These calculated values have been blurred a little, so none is exact

formula & symmetry & case & functional & remark & result \\
\hline
sapphire (Al2O3) & - & complex of Cl on the O site and an extra, interstitial O atom & approximate HSE06 & - & +2/+1 level, VBM-referenced 1.25 eV \\
wurtzite GaN & - & Sn on the Ga sublattice in the first coordination shell of the Ca-on-Ga substitution & approximate HSE06 & - & transition level above valence band (+1/0) 0.14 eV \\
ferroelectric orthorhombic HfO2 & - & complex of aluminum at a hafnium site and tantalum in place of one hafnium atom & approximate HSE06 & some electrons of Al_Hf–Ta_Hf(-4) may be the host's own; Al_Hf–Ta_Hf(-4) may not be converged; some electrons of Al_Hf–Ta_Hf(-5) may be the host's own; Al_Hf–Ta_Hf(-5) may not be converged & thermodynamic -4/-5 level above the valence band 6.1 eV \\
wurtzite BeO & - & vacant Be site and substitutional Li on the Be site on neighbouring sites & approximate HSE06 & Li_Be–v_Be(+1) can rearrange into a lower defect; Li_Be–v_Be can rearrange into a lower defect & +1/0 thermodynamic level (from VBM) 0.6 eV \\
3C-SiC & F-43m & Al atom occupying a Si site next to an Al atom occupying a Si site & approximate HSE06 & - & 0/-1 level, VBM-referenced -0.17 eV \\
beta-Ga2O3 & - & Li_Ga substitutional defect next to Ti occupying one Ga site & approximate HSE06 & - & ε(+2/+1) referenced to the valence band edge 0.38 eV \\
monoclinic ZrO2 & P21/c & Al on Zr's site next to Sc on Zr's site & approximate HSE06 & the host may rearrange around Al_Zr–Sc_Zr(0) & transition level above valence band (0/-2) 1.05 eV \\
Hf0.5Zr0.5O2 in hafnia's polar orthorhombic form, with Hf and Zr in alternate (001) planes & - & Ga on Hf's site next to Ta on Hf's site & approximate HSE06 & - & ε(+1/0) − E_V 0.86 eV \\
zircon-type HfSiO4 & - & complex of La at a Hf site and a P_Si substitution & approximate HSE06 & La_Hf–P_Si(-4) has rearranged away from the named sites; some electrons of La_Hf–P_Si(-4) may be the host's own; La_Hf–P_Si(-4) may not be converged & location of ε(-2/-4) above the valence band edge 6.97 eV \\
zinc-blende ZnS & F-43m & vacancy of Zn next to a vacancy of Zn & approximate HSE06 & v_Zn–v_Zn(0) can rearrange into a lower defect; v_Zn–v_Zn can rearrange into a lower defect & ε(0/-2) referenced to the valence band edge 1.34 eV \\
InGaZnO4 & P2/m & Al_Ga-V_Zn complex, an ordered alloy & approximate HSE06 & the host may rearrange around Al_Ga–v_Zn(+1); a lower state of Al_Ga–v_Zn(+1) may be missing; Al_Ga–v_Zn can rearrange into a lower defect & thermodynamic +1/-2 level above the valence band 0.99 eV \\
α-quartz SiO2 & - & C on Si's site next to interstitial F & approximate HSE06 & some electrons of C_Si–F_i(-3) may be the host's own; C_Si–F_i(-3) may not be converged; C_Si–F_i can rearrange into a lower defect & -2/-3 level relative to the VBM 6.82 eV \\
rutile SnO2 & P42/mnm & Sb on the Sn sublattice in the first coordination shell of the Al-on-Sn substitution & approximate HSE06 & - & +1/0 level, VBM-referenced 0.46 eV \\
c-BN & - & V_B defect paired with one Be atom in place of a host B atom at nearest-neighbour distance & approximate HSE06 & Be_B–v_B(-3) may not be converged; Be_B–v_B can rearrange into a lower defect & transition level for -2/-3 relative to the VBM 3.46 eV \\
zircon (ZrSiO4) & - & Y substituting for Zr directly beside the F-on-O substitution & approximate HSE06 & - & location of ε(+1/0) above the valence band edge 0.06 eV \\
cuprite Cu2O & - & O monovacancy next to Mg at a site normally held by Cu & approximate HSE06 & Mg_Cu–v_O(+1) has rearranged away from the named sites; Mg_Cu–v_O(0) has rearranged away from the named sites & +1/0 thermodynamic level (from VBM) 1.28 eV \\
zinc-blende GaAs & F-43m & Ga atom occupying an As site next to a Ga_As substitution & approximate HSE06 & - & +1/0 thermodynamic level (from VBM) 0.41 eV \\
MgO & Fm-3m & single Ga atom replacing Mg with Sc substituting for Mg as its nearest neighbour & approximate HSE06 & - & thermodynamic charge transition level (0/-1) from the valence band 6.36 eV \\